Surrogate-model predictions

When ZrGe2(010) grown on YbHg(111) is calculated with ML-predicted r2SCAN+rVV10, the separation work is 2.02 J/m². When Pm-3m TiRe(110) on P63/mmc Mo2GaC(0001) is calculated with ML-predicted r2SCAN+rVV10, the separation work is 5.9 J/m². When TiB(001) grown on InGaAs2(100) [zincblende (110)] is calculated with ML-predicted r2SCAN+rVV10 (remark: this method failed a lab check: work of separation), the separation work is 2.3 J/m². We ran ML-predicted r2SCAN+rVV10 on Im-3m Li(111) on Pnnm PtGe2(010) and found that its separation work is 2.18 J/m². When VH2(110) grown on Cu3Al(001) is calculated with ML-predicted r2SCAN+rVV10, the separation work is 2.77 J/m². When Bi2Ir2O7(100) grown on NbSe3(001) is calculated with ML-predicted r2SCAN+rVV10, the separation work is 0.7 J/m². When Pm-3m ScPt(110) on Fm-3m Co2FeAl(110) is calculated with ML-predicted r2SCAN+rVV10, the separation work is 3.5 J/m². We ran ML-predicted r2SCAN+rVV10 on InGaAs2(001) [zincblende (100)] grown on Ag3PO4(100) and found that its separation work is 1.44 J/m². We ran ML-predicted r2SCAN+rVV10 on I4/mcm Zr2Ni(110) on Pnma SnS(100) (remark: this method failed a lab check: work of separation) and found that its separation work is 2.41 J/m². We ran ML-predicted r2SCAN+rVV10 on Ti4O5(101) grown on LiPb(11-20) and found that its separation work is 1.72 J/m². When Nb4AlC3(0001) grown on NaScO2(0001) is calculated with ML-predicted r2SCAN+rVV10 (remark: this method failed a lab check: work of separation), the separation work is 0.64 J/m². We ran ML-predicted r2SCAN+rVV10 on Pm-3m ZrIr3(111) on P-6m2 NbN(10-10) and found that its separation work is 3.06 J/m². When LaCu2(0001) grown on BP(111)B is calculated with ML-predicted r2SCAN+rVV10 (remark: this method failed a lab check: work of separation), the separation work is 2.34 J/m². We ran ML-predicted r2SCAN+rVV10 on HfN(100) grown on MgGeAs2(100) (remark: this method failed a lab check: work of separation) and found that its separation work is 1.86 J/m². We ran ML-predicted r2SCAN+rVV10 on Fe(100) grown on SrPd2(111) and found that its separation work is 1.78 J/m². When P4/nmm SrHCl(001) on P63/mmc LiNbO2(0001) is calculated with ML-predicted r2SCAN+rVV10, the separation work is 0.26 J/m².